monoclinic CsAlS3 (cesium aluminum sulfide) in Cc, #9, (110) facet by ML-r2SCAN+rVV10 → surface energy 0.22 J/m2